Machine-learning estimates, not calculations

compound  space group  case  theory  result
HfZrO4  Pc  Sc substituting for Hf next to Zn substituting for Zr, an ordered alloy  ML-HSE06  pair binding energy for a Fermi level at the conduction band's bottom -0.35 eV
HfO2  Pca21  nearest-neighbour configuration of one In atom in place of a host Hf atom and the Na interstitial  estimated HSE06  binding energy with pair and constituents neutral 5.48 eV